Rough figures, taken from calculations and perturbed at random

monoclinic HfO2 (P21/c), 1NN complex of Sr on the Hf sublattice with a vacancy on the O sublattice
functional: approximate HSE06
remark: at or just beyond a band edge in HSE06
location of ε(-2/-3) above the valence band edge: 5.88 eV

hcp Ru, Ni_Ru–V_Ru pair
functional: approximate r2SCAN
diffusion barrier (in all three dimensions): 1.63 eV

Hf0.5Zr0.5O2 in hafnia's polar orthorhombic form, with Hf and Zr in alternate (001) planes, V_O-V_O pair
functional: approximate HSE06
fixed-charge binding energy for v_O(+2) + v_O(+2) → v_O–v_O(+4): -0.35 eV

h-BN (P63/mmc), N in place of one B atom beside N replacing a B atom
functional: approximate HSE06
remark: the host may rearrange around N_B–N_B(-1); the host may rearrange around N_B(-1)
binding energy (positive if they attract) (N_B(-1) + N_B(0) → N_B–N_B(-1)): 0.6 eV

monoclinic ZrO2, Ca on Zr's site next to Ti on Zr's site
functional: approximate HSE06
remark: the host may rearrange around Ca_Zr–Ti_Zr(0)
transition level above valence band (0/-2): 1.98 eV

rhombohedral LaAlO3 (R-3c), N substituting for O directly beside the V_La defect
functional: approximate HSE06
transition level for -3/-4 relative to the VBM: 3.12 eV

4H-SiC, interstitial O adjacent to a single Mg atom replacing Si
functional: approximate HSE06
(+1/0) level measured from the valence band maximum: 0.66 eV

wurtzite GaN (P63mc), Zn at a site normally held by Ga with Mg occupying one Ga site as its nearest neighbour
functional: approximate HSE06
binding energy (attraction positive) for Mg_Ga(-1) + Zn_Ga(0) → Mg_Ga–Zn_Ga(-1): 0.31 eV

zinc-blende GaP, nearest-neighbour pair of a single Si atom replacing Ga and one Si atom in place of a host Ga atom
functional: approximate HSE06
thermodynamic +2/+1 level above the valence band: 1.66 eV

hexagonal La2O3, Ge on La's site next to Y on La's site
functional: approximate HSE06
remark: the host may rearrange around Ge_La–Y_La(-3); a level of Y_La(-1) may be missing
binding energy evaluated at the conduction band's bottom: -0.29 eV

zinc-blende InP, P vacancy beside a N atom occupying a P site
functional: approximate HSE06
association energy for N_P(0) + v_P(-1) → N_P–v_P(-1): 0.5 eV

silicon, Bi_Si-Sb_Si complex
functional: approximate HSE06
transition level for +2/+1 relative to the VBM: 1.13 eV

SiGe (F-43m), B migration by the interstitial mechanism, ordered zinc-blende, charge +1
functional: approximate r2SCAN
migration enthalpy (in all three dimensions): 0.4 eV

Al2O3 (C2/m), Sn(i)(+4), θ-phase
functional: approximate r2SCAN
remark: r2SCAN's barrier changed by +0.51 eV from the smaller supercell to the larger, so it may not be converged in the cell's size; In r2SCAN a form with the displaced host atom further from the guest, or the host further rearranged, lies up to 0.4 eV below the lowest compact form; The r2SCAN search in 100 sites also met a path whose top is at only about 1.6 eV
migration enthalpy (along [0 0 1]): 2.06 eV

2H-AlN, interstitial N atom immediately neighbouring Sc on the Al sublattice
functional: approximate HSE06
fixed-charge binding energy for Sc_Al(0) + N_i(0) → Sc_Al–N_i(0): 0.75 eV

fluorite CaF2, Cl_int^+1
functional: approximate r2SCAN
migration barrier (in all three dimensions): 0.69 eV

zinc-blende ZnS (F-43m), S vacancy
functional: approximate HSE06
ε(+2/0) referenced to the valence band edge: 1.55 eV

β-Ga2O3, single In atom replacing Ga in the first coordination shell of the F-on-O substitution
functional: approximate HSE06
charge-neutral pair binding energy: -0.11 eV

α-quartz SiO2, first-neighbour pair formed by Mg at a site normally held by Si and the F_i defect
functional: approximate HSE06
remark: Mg_Si–F_i(0) can rearrange into a lower defect; Mg_Si–F_i(-1) can rearrange into a lower defect; Mg_Si–F_i can rearrange into a lower defect
location of ε(0/-1) above the valence band edge: 2.56 eV

BeO, C_O–V_O pair in the 0 charge state, wurtzite
functional: approximate HSE06
migration barrier (within the (0 0 1) plane): 2.74 eV

bixbyite Y2O3, 1NN complex of the Y vacancy with interstitial H
functional: approximate HSE06
remark: the host may rearrange around v_Y–H_i(+1)
transition level above valence band (+1/-2): 1.8 eV

hafnon, HfSiO4, Y on Hf's site next to a vacancy of O
functional: approximate HSE06
binding energy associated with Y_Hf(-1) + v_O(-1) → Y_Hf–v_O(-2): 0 eV

rhombohedral LiTaO3, Cl on the O site paired with a O vacancy carrying total charge +3
functional: approximate HSE06
remark: The guest and the vacancy have formal charges of one sign, so they may repel, and be kept together only by the definition
hopping barrier for long-range diffusion (within the (0 0 1) plane): 1.68 eV

Sc2O3 (Ia-3), P migration by the interstitial mechanism, bixbyite, charge -1
functional: approximate r2SCAN
migration energy (in all three dimensions): 1.25 eV